{"formula": "orthorhombic CrB(111) contact on tetragonal AgLaOS(102)", "xc": "ML-r2SCAN+rVV10 with HSE06 band edges", "remark": "this method failed a lab check", "hole injection barrier [eV]": 1.46}
{"formula": "rhombohedral LiPb(01-12) contact on rhombohedral LaAlO3(11-20)", "xc": "ML-r2SCAN+rVV10 with HSE06 band edges", "remark": "this method failed a lab check", "hole injection barrier [eV]": 4.45}
{"formula": "orthorhombic NiGe(011) contact on α-CaF2(111)", "xc": "ML-r2SCAN+rVV10 with HSE06 band edges", "remark": "this method failed a lab check", "hole injection barrier [eV]": 5.79}
{"formula": "tetragonal MoO2(100) contact on tetragonal PtS(101)", "xc": "ML-r2SCAN+rVV10 with HSE06 band edges", "remark": "this method failed a lab check", "hole injection barrier [eV]": 0.64}
{"formula": "Fm-3m Cu(100) on Pna21 MgSiN2(100)", "xc": "ML-r2SCAN+rVV10 with HSE06 band edges", "remark": "this method failed a lab check", "hole injection barrier [eV]": 2.44}
{"formula": "face-centered cubic Al(110) contact on orthorhombic PtGeSe(010)", "xc": "ML-r2SCAN+rVV10 with HSE06 band edges", "remark": "this method failed a lab check", "hole injection barrier [eV]": 0.69}
{"formula": "hexagonal ScB2(11-20) contact on cubic Cu3NbS4(100), coincidence cell 2", "xc": "ML-r2SCAN+rVV10 with HSE06 band edges", "remark": "this method failed a lab check", "hole injection barrier [eV]": 1.87}
{"formula": "hexagonal Hf(0001) contact on anticotunnite Cs2S(100)", "xc": "ML-r2SCAN+rVV10 with HSE06 band edges", "remark": "this method failed a lab check", "hole injection barrier [eV]": 0.43}